A fitted model's guesses for materials that may not exist (not simulated directly):

Within ML-r2SCAN+U and HSE06, MgMo3O6 [R3] is found to have a largest longitudinal g of 26 mV m/N.
C7HClCsNO4 [Cc] was studied in ML-r2SCAN+rVV10 shifted to the HSE06 gap, where its birefringence at long wavelengths equals 0.4.